Rough figures, taken from calculations and perturbed at random

Task: estimate the approximate HSE06 hybrid DFT result for W(Hf)–La(Hf) in monoclinic HfO2 (space group P21/c, No. 14).
Answer: transition level above valence band (+1/0) 3.42 eV

Q: What does approximate r2SCAN meta-GGA give for interstitial vanadium diffusion in 3C-SiC (2+ charge state, unpaired electrons: 3) (remark: If the spin changes on the way, to 1 unpaired electrons, the barrier in r2SCAN could be as low as 2.49 eV; If the spin changes on the way, to 1 unpaired electrons, the barrier in HSE06 could be as low as 2.58 eV)?
A: The migration barrier (in all three dimensions) is 3.16 eV.